Surrogate-model predictions

Task: estimate the ML-predicted r2SCAN+rVV10 result for P-31m PbSb2O6(10-11) on R-3m Cs2O(0001).
Answer: work of separation 0.61 J/m^2

Q: What does ML-predicted r2SCAN+rVV10 give for Pm-3m Pd3Sn(110) on F-43m YNiBi(110) (remark: this method failed a lab check: work of separation)?
A: The work of separation is 2.56 J/m^2.